Values estimated by a neural network:

## eulytine (Bi4Si3O12)
ML-r2SCAN results
remark: without LO-TO splitting
top optical phonon: 979 cm⁻¹

## TaCuAg2Te2S2 (Cmm2, no. 35)
ML-HSE06 results
remark: without LO-TO splitting
top optical phonon: 389 cm⁻¹

## Pd(001) on Li2O(111) (antifluorite structure)
ML-r2SCAN+rVV10 with HSE06 band edges results
electron barrier: 4.7 eV

## SiO2 (Fd-3m), (111) surface
ML-r2SCAN results
surface energy: 1.8 J/m²

## GaPtBa2 (P21/m, no. 11)
ML-r2SCAN results
shear modulus: 9 GPa

## Na4GeSb2Te (I-42m, no. 121), (001) slab, from the bulk band edges
ML-r2SCAN+rVV10 results
ionization potential: 3.8 eV

## YAgRb2Cl6 (Fm-3m, no. 225)
ML-r2SCAN+rVV10 results
mean electron mass: 0.6 electron masses

## a-(ZrO2)0.384(GeO2)0.339(Ta2O5)0.13(HfO2)0.147
ML-r2SCAN results
remark: a learned potential made the glass
static dielectric constant: 15

## Ru2CuSn (Pm)
ML-r2SCAN results
energy of formation: 0.1 eV per atom

## SnMnN2 (Pna21, no. 33), neutral nitrogen-site vacancy, N-rich
ML-r2SCAN results
defect formation energy: 1.1 eV

## a-Se80Ti20
ML-r2SCAN+rVV10 results
remark: a learned potential made the glass
formation energy: -0.5 eV/atom

## TbLuI3 (Pbam)
ML-r2SCAN+rVV10 results
shear modulus: 12 GPa

## Al2CaSiO3N2 (P212121, no. 19)
ML-r2SCAN results
static permittivity: 10

## ReSi on amorphous Al2O3
ML-r2SCAN results
remark: a learned potential made the glass
unrelaxed work of separation: 1.3 J/m²

## MgIn2GaNi8 (F-43m), neutral In vacancy, In-rich
ML-r2SCAN results
defect formation energy: 2.1 eV

## GaSi22O44(AsO4) (C2), neutral O vacancy, O-rich
ML-r2SCAN results
defect formation energy: 2.6 eV